Approximate values from a learned model for possibly hypothetical materials.

crystal	symmetry	functional	electron effective mass in the ab plane [mₑ]
TlAl(SO4)2	P-3m1, No. 164	ML-r²SCAN	0.65
Mg5Se4S	P3m1, No. 156	ML-r²SCAN+rVV10	0.256
K2HfBrCl5	I4mm, No. 107	ML-r²SCAN+rVV10	1.79
BaCaAsF	P4/nmm, No. 129	ML-r²SCAN	0.45
KMnS	P4/nmm, No. 129	ML-r²SCAN	0.80
NaZnRhBr6	P-31c, No. 163	ML-r²SCAN+U	4.9
Sr3Al2ZrSe8	P-3m1, No. 164	ML-r²SCAN	0.67
Na2CN2	I4/mmm, No. 139	ML-r²SCAN	0.57
BaSe	P63/mmc, No. 194	ML-r²SCAN+rVV10	0.57
AgNdO2	P-42c, No. 112	ML-r²SCAN	0.59
Tl2YRbCl6	R3, No. 146	ML-r²SCAN+rVV10	1.82
Cs5AgP2	P63/mmc	ML-r²SCAN+rVV10	0.37